Estimated by a model fitted to DFT

1. P4/nmm ZrS (001) on top of Fm-3m SrTe (100): surrogate r2SCAN+rVV10 (remark: this method failed a lab check: work of separation) work of separation per unit area 0.36 J m-2
2. Fm-3m PrH2 (110) on top of Cmc2_1 Cs2Se3 (010): surrogate r2SCAN+rVV10 (remark: this method failed a lab check: work of separation) work of separation per unit area 0.88 J m-2
3. P6_3/mmc Tl (10-11) on top of F-43m BeS (110): surrogate r2SCAN+rVV10 (remark: this method failed a lab check: work of separation) work of separation per unit area 0.38 J m-2
4. Sr(001) on NaTaO3(010) (orthorhombic perovskite structure): surrogate r2SCAN+rVV10 (remark: this method failed a lab check: a work of adhesion's change between two substrates) interface separation energy 0.96 J m-2
5. Fd-3m LaRh2(110) on P6/mmm TaB2(0001): surrogate r2SCAN+rVV10 work of separation per unit area 4.58 J m-2
6. P6_3/mmc Er (0001) on top of Pm-3m VTc (100): surrogate r2SCAN+rVV10 work of separation per unit area 4.07 J m-2
7. Fm-3m Pt (100) on top of Pm-3m ScPd3 (110): surrogate r2SCAN+rVV10 work of separation per unit area 4.36 J m-2
8. Cmcm TiSi2(001) on Pnma Cr3C(001): surrogate r2SCAN+rVV10 work of separation per unit area 4.68 J m-2
9. Na (110) bonded to WO2 (111) (tugarinovite type): surrogate r2SCAN+rVV10 (remark: this method has passed no lab check, and failed one on pairs that react) interface separation energy 1.07 J m-2
10. Cmcm ZrSi (001) on top of Fd-3m Si (111): surrogate r2SCAN+rVV10 (remark: this method failed a lab check: work of separation) work of separation per unit area 2.49 J m-2
11. I4/mcm W2B (211) on top of I4/mmm K2MgH4 (001): surrogate r2SCAN+rVV10 (remark: this method failed a lab check: work of separation) work of separation per unit area 1.06 J m-2
12. Pnma Ru4Si3 (001) on top of Pnma BaCu2Se2 (100): surrogate r2SCAN+rVV10 (remark: this method failed a lab check: work of separation) work of separation per unit area 2.55 J m-2